# Values estimated by a neural network for materials that may not exist (not first-principles results)

La4IBr3O4 (Pmmn) by ML-r2SCAN+rVV10 shifted to the HSE06 gap -> long-wavelength refractive index 2.1
Cu2TaNbS4 (P-6m2) by ML-r2SCAN shifted to the HSE06 gap -> long-wavelength refractive index 3.6
YScPuO6 (P-31c) by ML-r2SCAN shifted to the HSE06 gap -> long-wavelength refractive index 2.1
Mg2P2Te6 (R-3) by ML-r2SCAN+rVV10 shifted to the HSE06 gap -> long-wavelength refractive index 3.0
Tc5Cr2F12 (C2/m) by ML-r2SCAN+U shifted to the HSE06 gap -> long-wavelength refractive index 2.3
AgBiF4 (P-1) by ML-r2SCAN shifted to the HSE06 gap+SOC -> long-wavelength refractive index 1.8
KMgSb (P4/nmm) by ML-r2SCAN+rVV10 shifted to the HSE06 gap -> long-wavelength refractive index 2.7
Lu3Sc2Ta5O20 (C2/c) by ML-r2SCAN shifted to the HSE06 gap -> long-wavelength refractive index 2.1
Ba24HfMo7O48 (P1) by ML-r2SCAN shifted to the HSE06 gap -> long-wavelength refractive index 2.1
K3YTe3 (P21/c) by ML-r2SCAN+rVV10 shifted to the HSE06 gap -> long-wavelength refractive index 2.1
AgCu2AlGeS5 (P-1) by ML-r2SCAN+rVV10 shifted to the HSE06 gap -> long-wavelength refractive index 2.6
high-temperature monoclinic BiPO4 by ML-r2SCAN shifted to the HSE06 gap+SOC -> long-wavelength refractive index 1.9
Ba4AsSbCl2 (P2/m) by ML-r2SCAN+rVV10 shifted to the HSE06 gap -> long-wavelength refractive index 2.4
Li4CrW2TeO12 (P1) by ML-r2SCAN+U shifted to the HSE06 gap -> long-wavelength refractive index 2.3
AcYHfN2O2 (P-1) by ML-r2SCAN shifted to the HSE06 gap -> long-wavelength refractive index 2.4
Rb2Ag2ThTe4 (C2/m) by ML-r2SCAN+rVV10 shifted to the HSE06 gap -> long-wavelength refractive index 2.6
Na4SrU3O12 (Amm2) by ML-r2SCAN shifted to the HSE06 gap+SOC -> long-wavelength refractive index 1.9
Ba3Ce2HfAs6 (C2/m) by ML-r2SCAN+rVV10 shifted to the HSE06 gap -> long-wavelength refractive index 3.9
LiIn(PO4)F (C2/c) by ML-r2SCAN shifted to the HSE06 gap -> long-wavelength refractive index 1.6
Fr5ReTe6 (C2/m) by ML-r2SCAN shifted to the HSE06 gap -> long-wavelength refractive index 2.7
K2Si2PtPbO9 (P-1) by ML-r2SCAN shifted to the HSE06 gap -> long-wavelength refractive index 1.9
Be2TiN2 (P4122) by ML-r2SCAN shifted to the HSE06 gap -> long-wavelength refractive index 3.2
SrCdPF (P4/nmm) by ML-r2SCAN shifted to the HSE06 gap -> long-wavelength refractive index 2.6
Na3AgAt2I6 (P1) by ML-r2SCAN shifted to the HSE06 gap+SOC -> long-wavelength refractive index 2.4
C14H16CoO9 (P-1) by ML-r2SCAN+rVV10 shifted to the HSE06 gap -> long-wavelength refractive index 1.7
Li2SiSe3 (C2/m) by ML-r2SCAN shifted to the HSE06 gap -> long-wavelength refractive index 2.4
LiPaCSe (R-3m) by ML-r2SCAN shifted to the HSE06 gap -> long-wavelength refractive index 3.1
LaTaN3 (P21/c) by ML-r2SCAN shifted to the HSE06 gap -> long-wavelength refractive index 3.1
Y2GeMoO8 (Cmmm) by ML-r2SCAN shifted to the HSE06 gap -> long-wavelength refractive index 2.2
Na3Sr3InP4 (P-1) by ML-r2SCAN+rVV10 shifted to the HSE06 gap -> long-wavelength refractive index 2.7
YHI2 (R3m) by ML-r2SCAN+rVV10 shifted to the HSE06 gap -> long-wavelength refractive index 2.3
CScMn2O5 (P4/mmm) by ML-r2SCAN+U shifted to the HSE06 gap -> long-wavelength refractive index 2.1